About these data: all values are estimated by a machine-learned model of the named method and are neither calculated nor measured. Some random noise has been added.

For the Mo(110)/tetragonal zirconia-type HfO2(001) boundary decorated with 6.3 atoms/nm² of O (remark: this method failed a lab check: a work of adhesion's change between two substrates), the ML-predicted r2SCAN+rVV10 interfacial work of separation is 2.3 J/m².
What does ML-predicted r2SCAN give for the relaxed work of adhesion of BeO(11-20) (wurtzite structure) coated with Os(0001), with 6.2 atoms of P per square nanometre at the boundary (remark: not checked against measurements)? 0.02 J/m².
When the TiN(001)/Mo-ended A15-type Mo3Si(110) interface after the addition of B at 1/4 monolayer coverage (remark: this method has passed no lab check, and failed one on pairs that react) is treated with ML-predicted r2SCAN+rVV10, the relaxed interfacial work of separation is 2.33 J/m2.
In this work, the relaxed work of separation (impurity left on the energetically preferred surface) for the TiN(001)/FeB-type HfSi(111) stack with Ti at 1/4 monolayer coverage between the layers (remark: not checked against measurements) at the ML-predicted r2SCAN level is 1.49 J/m2.
The relaxed film-substrate work of separation for an interface holding 9.8 atoms of F per square nanometre between La(111) and TaB(111) (CrB structure) (remark: this method has passed no lab check, and failed one on pairs that react), according to ML-predicted r2SCAN+rVV10, is 2.2 J/m².
According to ML-predicted r2SCAN+rVV10, the relaxed interfacial work of separation for NiAl(110) in contact with fluorite-type CoSi2(110) across an interface containing 6.7 C atoms per square nanometre (remark: this method has passed no lab check, and failed one on pairs that react) equals 2.88 J/m2.
Based on ML-predicted r2SCAN+rVV10, the work of separation (relaxed, with the impurity staying on whichever surface gives the lower energy) for an interface holding F at 1/4 monolayer coverage between Rh(111) and WO3(010) (monoclinic tungsten trioxide structure) (remark: this method failed a lab check: a work of adhesion's change between two substrates) is estimated at 1.3 J/m2.
System: the TiN(001)/fluorite-type ThO2(110) interface with 9.1 atoms of H per square nanometre (remark: not checked against measurements); functional: ML-predicted r2SCAN; work of separation (relaxed, with the impurity staying on whichever surface gives the lower energy): 0.5 J/m².
We consider the Cu(001)-on-W5Si3-type W5Si3(101) interface carrying S at a coverage of 0.38 ML (remark: this method has passed no lab check, and failed one on pairs that react), for which the ML-predicted r2SCAN+rVV10 work of separation (relaxed separated slabs minus the joined interface, per unit area, with the impurity on its preferred side) is 1.47 J/m².
What does ML-predicted r2SCAN give for the relaxed separation energy per unit area of SiC(10-10) (4H structure) covered first with 2.4 atoms/nm² of H and then with CuAu(101) (remark: not checked against measurements)? about 1.4 J/m2.
For an overlayer of Cr(110) on MgO(001) (rock salt structure) with N at a dose of 7.6e14 cm^-2 at the buried interface (remark: not checked against measurements), ML-predicted r2SCAN gives the relaxed work of separation (cost per unit area of detaching the film, with the impurity on the more favourable face) as 0.36 J/m².
[ML-predicted r2SCAN] The relaxed film-substrate work of separation for a layer of Au(001) on a substrate of In2O3(110) (bixbyite structure) with a sheet density of 1.4e15 C atoms per cm² sandwiched between them (remark: not checked against measurements) is about 0.6 J/m2.
